Properties predicted by machine learning for known or invented materials (not calculations):

formula  space group  method  electronic contribution to the dielectric constant
tetragonal AcBiOTe2  P4/nmm  ML-DFT-r2SCAN  17.9